Learned estimates of DFT results for materials that may not exist (not first-principles results):

Calculations on Sr$_{3}$VGe$_{6}$Mo$_{2}$Pd$_{6}$ (space group R3m) with ML-r2SCAN yield a states at Fermi level of 0.414 per eV per atom.
With ML-r2SCAN+rVV10, we obtain for Ta(110) on Mo2N(100) (anti-anatase structure) a spacing of 2.15 Å.